# Predictions of a model fitted to DFT (not simulated directly)

[ML-r2SCAN with HSE06 band edges] Cu2Sb on InGaP2(001) (remark: this method failed a lab check): electron barrier = 0.91 eV
[ML-r2SCAN+rVV10] monoclinic Ca2AuO3 (space group C2/m): mean lattice thermal conductivity with one isotope of each element at 300 K by the Boltzmann equation in r2SCAN = 5.7 W/(m K)